The following values are all machine-learning estimates of the named functional's results, rather than calculations or measurements. Some random noise has been added.

Within the estimated HSE06 approximation, the total binding energy (energy released on assembling the neutral cluster from isolated neutral defects) for the vacancy-dopant cluster Ge2Mg2V in silicon takes the value 5.44 eV.
Note that the estimated HSE06 total cluster binding energy for the Al3V complex in silicon (remark: all defects neutral) is 3.5 eV.
The defect-pair binding energy (all species neutral, positive for attraction) for SiGe containing H at an interstitial site and In substituting for Si as nearest neighbours, according to estimated HSE06, is 1.4 eV.
The estimated HSE06 data give the sequential binding energy (energy with which the preformed neutral cluster holds one further neutral interstitial) for a single Bi2V defect in germanium with the F_i defect attached as 1.5 eV.
The estimated HSE06 capture energy (drop in energy on adding one neutral interstitial to the neutral cluster) for the defect in Ge made by adding an extra Ni atom between lattice sites to the vacancy-centred Te3V cluster is 1.6 eV.
For the interstitial trapping energy (energy before capture minus energy after, neutral charge states throughout) for one vanadium atom in an interstitial position trapped by a vacancy decorated with three Ga on adjacent substitutional sites in germanium, the estimated HSE06 value is about 2.6 eV.
Q: What is the estimated HSE06 binding energy (cost of moving the two defects far apart, all species neutral) for one Sr atom in place of a host Ge atom and Sb occupying one Ge site in adjacent positions in the germanium lattice? A: 1.4 eV.
Within estimated HSE06, the defect-pair binding energy (all species neutral, positive for attraction) for Ni substituting for Si directly beside the W_i defect in Si comes to 1.9 eV.
In this work, the binding energy (drop in energy from two distant neutral defects to one neutral pair) for the first-neighbour pair formed by a single Hf interstitial and the Bi_Ge substitutional defect in SiGe at the estimated HSE06 level is 0.25 eV.
Going by estimated HSE06, the binding energy (separated minus paired, all defects neutral) for the 1NN complex of one N atom in an interstitial position with one Mg atom in place of a host Si atom in SiGe, ordered as zinc blende (the real alloy is random) should be 1.3 eV.
